Calculated results with some random noise added

We ran approximate HSE06 on the V_O defect as a nearest neighbour of a vacant O site in monoclinic HfO2 [P21/c] and found that its transition level below conduction band (0/-1) is 0.53 eV.